# Values estimated by a neural network for known or invented materials (not calculations)

[ML-r2SCAN meta-GGA] O7P2Pt in #14, at 300 K: C_V per unit volume = 2.11 MJ/(m³ K)
[ML-r²SCAN+rVV10 shifted to the HSE06 gap] Cs4K4CoPt3Se8 in Imm2: predicted absorption onset relative to the band gap = 0.236 eV
[ML-r²SCAN+rVV10] Ag8Cl12F4 in #14: average phonon frequency = 156 cm⁻¹
[ML-r²SCAN+rVV10] I-42d CuGaS2(101) on I4/mmm Nd2O2Se(101): minimum interfacial distance = 1.87 Å
[ML-r2SCAN meta-GGA] Al2MgNiRh4 in #123: solar absorptivity of the opaque material = 40.4 %
[ML-r2SCAN meta-GGA] TlBrSO6 in C2/c: predicted volume deformation potential of the minimum direct band gap = -1.52 eV
[ML-r2SCAN meta-GGA] KO2Tm in #166: universal elastic anisotropy (A_U) = 0.79
[ML-r2SCAN meta-GGA] Cu3GaSr in #74: elastic constant C44 = 31.2 GPa